B28MgMn2 [P1, no. 1] | ML-r2SCAN meta-GGA | formation energy: -0.08 eV/atom
Ag2Ba6O [P21/c, no. 14] | ML-r2SCAN meta-GGA | shear modulus: 6.8 GPa
Ga4O8Si [C2/m, no. 12], Pt on the O site (Pt_O), defect formation energy minimized over growth conditions | ML-r²SCAN with HSE06 band edges (remark: further charges may be stable) | formation energy with Fermi level in mid gap: 2.65 eV
AlCu2Na3Se6 [C2, no. 5] | ML-r²SCAN+rVV10 | hole mass: 1.70 m_e
TlMn(BrO4)2 [C2/m] | ML-r²SCAN+U | formation energy: -0.45 eV/atom
Ag(001)/rock salt-structured NaCl(001) | ML-r²SCAN+rVV10 with HSE06 band edges | electron barrier: 2.63 eV
Hf3Zr3Pa4N10 [Pm], neutral N vacancy, N-rich | ML-r2SCAN meta-GGA | formation energy: 3.65 eV
Al2GeO5 [Imm2] | ML-SCAN | estimated band gap: 4.03 eV
a-CaZrO3–Ge interface | ML-r²SCAN with hybrid band edges (remark: a learned potential made the glass; this method failed a lab check) | electron barrier: 2.59 eV
ZnSe/HgxZn1−xSe (x = 0.3125) heterostructure on Zn0.875Cd0.125Se(001) | ML-HSE06 + spin-orbit coupling (remark: this method failed a lab check) | electron barrier from the first layer into the second: -0.78 eV
CaAuGe [Imm2] | ML-r2SCAN meta-GGA | plasma frequency: 3.55 eV
double-layer Zn2In2S5 | ML-r²SCAN+rVV10 (remark: this method failed a lab check) | work of separation: 0.521 J/m²
Bi2GeSe4 [R3m, no. 160] | ML-HSE06 with spin-orbit coupling where it matters, averaged at 300 K, over all directions | mean hole mass in HSE06: 0.35 mₑ
zinc-blende magnesium telluride, Li on the Mg site (Li_Mg) | ML-r²SCAN+rVV10 with HSE06 band edges (remark: further charges may be stable) | transition level above valence band (0/-1): 0.79 eV
InMo2Se4 [P-1, no. 2], Br on the Se site (Br_Se) | ML-r²SCAN with HSE06 band edges (remark: further charges may be stable) | transition level above valence band (+1/0): 0.76 eV
CsCuS6 [P-1, no. 2] | ML-r²SCAN+rVV10 | formation energy: -0.35 eV/atom